Throughout this document, values are a machine-learned model's estimates of what the named functional would produce, not calculations or measurements. Some random noise has been added.

The short answer is that the ML-predicted HSE06 E_bind (neutral defects, > 0 is attractive) for the complex formed by Zr substituting for Ge and Ga substituting for Ge in zinc-blende SiGe (alloy with ordered site occupancy) is 0.49 eV.
The ML-predicted HSE06 number for the pairing energy (positive = bound) for neutral defects of the (Co_Ge + Taᵢ) complex in zinc-blende SiGe (an ordered alloy) is about 2.52 eV.
In this work, the interstitial-to-cluster binding energy for a complex of one vacancy and two In on adjoining lattice sites in diamond-cubic Ge (Fd-3m) after capturing an extra titanium atom between lattice sites (remark: all defects neutral) at the ML-predicted HSE06 level is 2.3 eV.
Using ML-predicted HSE06, we find that the binding energy (positive if they attract) (between neutral defects) for interstitial Na next to interstitial Ru in diamond cubic Si (Fd-3m) is about 0.66 eV.
Evaluating the capture energy (drop in energy on adding one neutral interstitial to the neutral cluster) for the complex formed when a single boron interstitial joins a vacancy with three Zn on neighbouring lattice sites in diamond-cubic germanium (Fd-3m) with ML-predicted HSE06 gives 3.3 eV.
Applied to the B_Ge–Bi_Ge pair in Ge (germanium), ML-predicted HSE06 gives the binding energy (neutral pair from neutral constituents, isolated defects minus complex) as about 1.40 eV.
Modelling the vacancy-dopant cluster Ge2PV in silicon with ML-predicted HSE06, one finds that the overall cluster binding energy (all species neutral, positive when more stable than the fully separated parts) is 2.8 eV.
